* amorphous Si13Ge12Se57Te18: an ML model of a learned potential volumetric mass density 3.94 g/cm^3
* LiGaI3 [P3m1, #156]: ML-HSE06 hybrid DFT predicted electronic band gap 2.29 eV
* amorphous As52Y26Ta22 oxide: ML-r2SCAN meta-GGA (remark: a learned potential made the glass) formation energy per atom -2.62 eV atom⁻¹
* Mg23SnN16 [P1]: ML-r2SCAN meta-GGA predicted electronic band gap 0.71 eV
* LaNpO2Cl2 [P4mm]: ML-r2SCAN meta-GGA valence-band hole effective mass 15.1 mₑ
* R-3m CdCl2(0001) on Pmc21 AlGaN2(010) [wurtzite (10-10)]: ML-r2SCAN+rVV10 (remark: this method failed a lab check) separation work 0.33 J/m^2
* GdTeI [P4/nmm], (100) surface, from the bulk band edges: ML-HSE06 hybrid DFT ionisation energy 5.64 eV
* SrAl4O7 (110) surface [Cmcm, #63]: ML-r2SCAN meta-GGA surface energy per unit area 1.44 J/m^2
* La0.5Bi0.5GaO3/NaSbO3, strained to SrTiO3 (001): an ML model of a dielectric-dependent hybrid + spin-orbit coupling (remark: this method failed a lab check) valence band offset Ev(La0.5Bi0.5GaO3) − Ev(NaSbO3) 1.43 eV
* TiIr3Al2 (001) surface [P4/nmm, #129]: ML-RPBE ΔE_ads(CO) at the RPBE level -0.91 eV
* V5Al4 (105) surface [I4/mmm, #139]: ML-RPBE ΔE_ads(CH3) at the RPBE level -0.01 eV
* P21/m ZrSe3(001) on Fm-3m Cu(110), fit 2: ML-r2SCAN+rVV10 (remark: this method failed a lab check) separation work 1.37 J/m^2
* non-crystalline SiAlTiOxNy (Si:Al:Ti = 88:7:5, O:N = 71:29): ML-r2SCAN+rVV10 (remark: a learned potential made the glass) volumetric mass density 2.63 g/cm^3
* monolayer BiOBr on graphite: ML-r2SCAN+rVV10 unrelaxed W_sep 0.26 J/m^2
* MgMoO3 [Cc, #9], vacant O site: ML-HSE06 hybrid DFT (remark: further charges may be stable) (0/1-) thermodynamic transition level above the valence band edge 1.76 eV
* CaBi2Te4 [R-3m, #166], vacant Te site, growth conditions giving the lowest defect formation energy: ML-r2SCAN with HSE06 band edges (remark: further charges may be stable) formation energy with the Fermi level at midgap 1.39 eV
* Ta15Ge14Pt8Rh6 [P2/m, #10]: ML-r2SCAN meta-GGA predicted electronic band gap 0.00 eV
* Ca5P4 [Cmce, #64]: ML-r2SCAN and r2SCAN+rVV10 static dielectric constant 16.5
* film of BeF2(10-10) on ScAlO3(100): ML-r2SCAN+rVV10 (remark: this method failed a lab check) separation work 1.98 J/m^2
* Cs2Hf(O2)F4 [C2, #5]: ML-r2SCAN+rVV10 valence-band hole effective mass 14.4 mₑ
* Nb5AlSb2 [I4/mcm], (211) surface: ML-r2SCAN meta-GGA surface energy per unit area 1.89 J/m^2
* TiIr/Si(110) interface, with Hf segregation: ML-r2SCAN with HSE06 band edges (remark: this method failed a lab check) Schottky barrier Φn 0.43 eV
* Li6TiGe2Br6Cl12 [P42/mnm, #136]: ML-r2SCAN meta-GGA predicted electronic band gap 1.74 eV
* ScNi4Zn (010) surface [Cmmm, #65]: ML-RPBE E_ads(H) from RPBE -0.52 eV